Surrogate-model predictions

* Pd₄S (001) (P4̄2₁c) on Au (111) (Fm3̄m): ML-predicted r²SCAN+rVV10 ideal work of separation 2.75 J/m^2
* Zr₂Si (101) (I4/mcm) on Ta₂Se (001) (P4/nmm): ML-predicted r²SCAN+rVV10 ideal work of separation 1.3 J/m^2